Crystal	Space group	System	Method	Remark	Result
Ta3LaO6	P63/mcm	at 300 K	ML-r2SCAN+U	-	lattice thermal conductivity without isotope scattering 26.1 W m⁻¹ K⁻¹
ZrNb in contact with alumina, interfacial oxygen 2 nm⁻²	-	-	ML-r2SCAN	a learned potential made the glass; this method failed a lab check	effective work function 3.73 eV
Fm-3m silver(100)/R-3m bismuth(0001) junction	-	-	ML-r2SCAN+rVV10	this method failed a lab check	work of separation W_sep 1.03 J m-2
RuMoAs2	P21	-	ML-r2SCAN+rVV10	-	predicted Eg 0.00 eV
amorphous Te44Y37Ba19 oxynitride with 28% N	-	-	ML-r2SCAN+rVV10	a learned potential made the glass	formation energy per atom -2.13 eV/atom
Ta29AsN50	Cm	(010) surface, from the bulk band edges	ML-HSE06	-	ionisation energy 5.79 eV
YCr5P3	P21/m	Cr and Y on each other's sites, charge: 0	ML-r2SCAN	-	energy cost of swapping two nearby atoms 2.64 eV
NbU3C2	Imma	-	ML-r2SCAN	-	predicted Eg 0.00 eV
a-Si18Ge46Se36	-	-	ML-r2SCAN+rVV10	a learned potential made the glass	E-modulus 47.1 GPa
Fm-3m cobalt(II) oxide (100) on F-43m gallium nitride (110)	-	-	ML-r2SCAN+rVV10 with HSE06 band edges	-	hole barrier from the film into the substrate 0.55 eV
Ag2FeBr4	I-42m	-	ML-r2SCAN	-	formation energy -0.54 eV/atom
Ni3Ge(102)	P4/mmm	-	ML-r2SCAN	-	workfunction 4.73 eV